Estimates, from a fitted model

ML-estimated band gap [eV]:
Cd1.98Cu0.02Os2O7: 0.08
CsPbSbSe3: 1.21
Nd0.98Pr0.02ClO: 4.62
monoclinic NaCr3N2.4O5.6 (C2/m): 2.09
LaY2CrO6: 3.02
Zr0.89Ti0.11S3: 1.80
LiP15: 1.57
Cr1.25Fe0.75O3: 1.84